## Cu8Ni (space group I4/mmm)
ML-r²SCAN results
bulk resistivity at room temperature: 2.5 μΩ·cm